Every entry in this file is a machine-learned estimate of what the listed functional would return, not a calculated or measured result. Some random noise has been added.

We report the surrogate r²SCAN impurity-modified work of separation for ζ-Fe2N-type W<sub>2</sub>C (111) covered first with fluorine at 3/4 monolayer coverage and then with Ag (111) (remark: not checked against measurements) as 0.3 J/m².
Method: surrogate r2SCAN+rVV10; property: relaxed separation energy per unit area; structure: CuZn (110) in contact with CuAl2-type Ni<sub>2</sub>B (101) across an interface containing 10.5 atoms/nm² of nitrogen (remark: this method has passed no lab check, and failed one on pairs that react); value: about 1.80 J/m².
Method: surrogate r²SCAN; property: work of adhesion (energy per area to part the interface into relaxed surfaces, leaving the impurity where the energy is lower); structure: Ag (111) in contact with TiO<sub>2</sub> (110) (rutile type) across an interface containing 2.6e14 hydrogen atoms per square centimetre (remark: not checked against measurements); value: 0.6 J/m².
The surrogate r²SCAN data give the relaxed interfacial work of separation for the Pd (111)-on-orthorhombic perovskite-type SrSnO<sub>3</sub> (001) interface carrying sulfur at a coverage of 1/4 ML (remark: not checked against measurements) as 0.7 J/m².
The film-substrate work of separation (including relaxation, with the impurity remaining on the surface where it is more stable) obtained with surrogate r2SCAN+rVV10 for an interface holding an amount of fluorine equivalent to 0.20 ML between CuAu (101) and Si-terminated X1 oxyorthosilicate-type La<sub>2</sub>SiO<sub>5</sub> (010) (remark: this method failed a lab check: a work of adhesion's change between two substrates) is about 1.4 J/m².
In the surrogate r2SCAN+rVV10 description of Fe2P-type Pd<sub>2</sub>Si (0001) coated with W (110), with fluorine at 11.1 atoms per nm² at the boundary (remark: this method has passed no lab check, and failed one on pairs that react), the relaxed separation energy per unit area is 0.8 J/m².
Modelling the Al (111)-on-tugarinovite-type MoO<sub>2</sub> (010) interface carrying chlorine at 1.12 monolayer coverage (remark: not checked against measurements) with surrogate r²SCAN, one finds that the relaxed film-substrate work of separation is 0.0 J/m².
Result for the Pt (111)-on-delafossite-type PdCoO<sub>2</sub> (01-12) interface carrying 6.8e14 boron atoms per square centimetre (remark: not checked against measurements), surrogate r²SCAN level, relaxed interfacial work of separation: about 2.1 J/m².
Checked the surrogate r²SCAN film-substrate work of separation (including relaxation, with the impurity remaining on the surface where it is more stable) for tungsten carbide-type MoC (10-10) coated with RuAl (110), with 4.1e14 atoms/cm² of aluminum at the boundary (remark: not checked against measurements) and got 1.70 J/m².
We report the surrogate r²SCAN relaxed work of separation (impurity left on the energetically preferred surface) for sinoite-type Si<sub>2</sub>N<sub>2</sub>O (110) coated with Tl (0001), with a sheet density of 3.0e14 oxygen atoms per cm² at the boundary (remark: not checked against measurements) as about 2.03 J/m².
The entry for a film of Pt (001) on TiSi<sub>2</sub> (001) (C54 type) with nitrogen at a dose of 3.4e14 cm^-2 at the interface (remark: not checked against measurements) records the surrogate r²SCAN relaxed adhesion energy (work per area to split the interface, minimized over which surface keeps the impurity) as about 4.0 J/m².
The surrogate r²SCAN result for the relaxed film-substrate work of separation of TiAl (101) in contact with TiSi-terminated Mn5Si3-type Ti<sub>5</sub>Si<sub>3</sub> (0001) across an interface containing an amount of chlorine equivalent to 1/4 ML (remark: not checked against measurements) is about 0.6 J/m².
The entry for an interface holding chlorine at a dose of 8.9e14 cm^-2 between Nb (110) and matlockite-type LaOCl (001) (remark: this method failed a lab check: a work of adhesion's change between two substrates) records the surrogate r2SCAN+rVV10 relaxed work of separation as 0.4 J/m².
For the film-substrate work of separation (including relaxation, with the impurity remaining on the surface where it is more stable) of NiAl (110) on fluorite-type NiSi<sub>2</sub> (110) with oxygen at 0.44 monolayer coverage between them (remark: this method has passed no lab check, and failed one on pairs that react), surrogate r2SCAN+rVV10 yields about 1.2 J/m².
